Values estimated by a neural network for real and hypothetical materials (not calculations)

Q: What does ML-r²SCAN give for the orthorhombic Be₈BCl₃F₁₆(001) surface (Pmm2)?
A: The E_surf is 0.14 J/m2.